Estimates, from a fitted model

compound | ML-estimated average volume per atom [Å³]
Si0.99Sn0.01 | 20.3
Ba2H6Si4O4F | 14.81
Pb2YWO6 | 14.45
Mn2MoO7 | 12.56
Co2SnC8F2O8 | 17.40
Rb2Ta3H27N8 | 10.30
NaCrCBr3O4F2 | 19.57
cubic SmF2 [Fm-3m] | 15.42
P8Pd11 | 14.74
Ta2Si2H6Se2Cl8O | 21.0
Li3In2Rh4 | 14.99
TiCd3 | 19.75
BaMnGeS4 | 25.4
K2Rb0.6Na0.4MoF6 | 16.62
Na2SiZnSe4 | 23.8
SrFe3As3O13 | 12.92
RbZn4InSe3S3 | 24.2
Rh2CF2 | 13.13
BaCaVAs2O9 | 13.90
ErLuO4 | 12.28
YbCoAu | 17.87
Sm2Ti2Se2O5 | 15.99
LuAlMg2 | 22.1
CdH6P3O6 | 11.91
TeS4Cl6 | 28.4
Na4ZnP2 | 25.6
Nd0.45Lu0.55VO4 | 13.65
Ba5Pr8Mn4O21 | 15.67
Dy0.9Sc0.1Cd2 | 23.8
Ca4P3 | 24.2
SiP3Br3 | 28.7
CuH4Cl2O8 | 11.04